# Values estimated by a neural network for materials that may not exist (not first-principles results)

Crystal & Symmetry & System & Functional & Migration barrier [eV] \\
\hline
Sr10Sn3Ge2Te8S12 & C2 & S migration by the vacancy mechanism, charge: -2, path: the easiest & ML-HSE06 on a learned potential's paths & 0.8 \\
B11C12N9 & Pm & N migration by the vacancy mechanism, path: the easiest & ML-r2SCAN on a learned potential's paths & 2.7 \\
Sr2CaWN4 & Fddd & interstitial calcium diffusion, ion charge: 2, path: the easiest & ML-r2SCAN on a learned potential's paths & 0.7 \\
CaCN2 & R-3m & Ca migration by the vacancy mechanism, charge: 2, path: the easiest & ML-r2SCAN on a learned potential's paths & 1.3 \\
CdZn3Se4 & P-43m & zinc vacancy (V_Zn) diffusion, ion charge: 2, path: the easiest & ML-HSE06 on a learned potential's paths & 1.2 \\
La2Zr2S7 & Fd-3m & lanthanum vacancy (V_La) diffusion, ion charge: 3, path: the easiest & ML-r2SCAN on a learned potential's paths & 1.6 \\
CdBeSe2 & R3m & beryllium vacancy (V_Be) diffusion, ion charge: 2, path: the easiest & ML-r2SCAN+rVV10 on a learned potential's paths & 1.2 \\
GdLuO3 & P1 & oxygen vacancy (V_O) diffusion, ion charge: -2, path: the easiest & ML-HSE06 on a learned potential's paths & 0.7 \\
BiAs3O9 & P21/m & bismuth vacancy (V_Bi) diffusion, ion charge: 3, path: the easiest & ML-r2SCAN on a learned potential's paths & 2.6 \\
CuP2O4 & P42/mbc & copper vacancy (V_Cu) diffusion, ion charge: 2, path: the easiest & ML-r2SCAN on a learned potential's paths & 0.9 \\
Y5Ge3O & P63/mcm & oxygen vacancy (V_O) diffusion, path: the easiest & ML-r2SCAN on a learned potential's paths & 2.0 \\
LiAl2PS2 & Pnnm & phosphorus vacancy (V_P) diffusion, ion charge: 3, path: the easiest & ML-HSE06 on a learned potential's paths & 1.8 \\
La2GaSi3 & Pmm2 & interstitial lanthanum diffusion, path: the easiest & ML-r2SCAN on a learned potential's paths & 0.7 \\
PrNi4B & P6/mmm & nickel vacancy (V_Ni) diffusion, path: the easiest & ML-r2SCAN on a learned potential's paths & 1.4 \\
GaAl2N3 & Cc & interstitial aluminum diffusion, ion charge: 3, path: the easiest & ML-r2SCAN on a learned potential's paths & 1.7 \\
AgAlO2 & R-3m & silver vacancy (V_Ag) diffusion, ion charge: 1, path: the easiest & ML-r2SCAN on a learned potential's paths & 0.6 \\